- NdSe(100) [Fm-3m]/La(100) [Fm-3m] interface, lattice match 2: ML-r²SCAN+rVV10 (remark: this method failed a lab check) ideal work of separation (W<sub>sep</sub>) 1.15 J/m2